Neural-network predictions for possibly hypothetical materials (not calculations)

- WGaLaO₆ (P1̄, triclinic): ML-r²SCAN static εr 20.7